Approximate values from a learned model for known or invented materials

According to ML-HSE06 hybrid DFT, TaNiBe2 (F-43m) has an estimated E_gap of 0.0 eV.
At the ML-r²SCAN+U level, MgAsV2O6 (P1) shows a shear modulus μ of 77 GPa.
At the ML-HSE06 hybrid DFT level, ReMoSe2S2 (P-3m1) shows an electronic contribution to the dielectric constant of 12.
According to ML-r²SCAN+rVV10, Cmcm YGe3(010) on P63/mmc MnSb(10-11) (remark: this method failed a lab check) has a work of separation of 2.2 J/m2.
At the ML-r²SCAN+U level, a neutral O vacancy in Cr2SeO6 (P42/mnm) (O-rich) shows an energy of formation of 2.6 eV.
According to ML-r²SCAN+rVV10, Fm-3m Au(111) on P-1 Fe3Al2Si3(001) (remark: this method failed a lab check) has a work of separation of 2.9 J/m2.
At the ML-HSE06 hybrid DFT level, Rb3W2O7F (P63/mmc) shows an estimated E_gap of 6.1 eV.
At the ML-r2SCAN meta-GGA level, Rb2SnSi3O9 (P63/m) shows a shear modulus μ of 49 GPa.
At the ML-r²SCAN+rVV10 with HSE06 band edges level, Pm-3m K3OI(100) on I-42d CuInS2(110) shows an Ev(K3OI) - Ev(CuInS2) of -0.2 eV.
According to ML-RPBE, a (103) slab of Ba3Sm2ZrZnSe9 (P-4) has a DFT (RPBE) adsorption energy for S* of -0.2 eV.
According to ML-r²SCAN+rVV10, a Cu(111)/SnO2(101) stack (remark: this method failed a lab check) has a work of separation of 1.8 J/m2.
According to ML-r²SCAN+rVV10, Ba7TiCuAs5 (C2/m) has an estimated E_gap of 0.0 eV.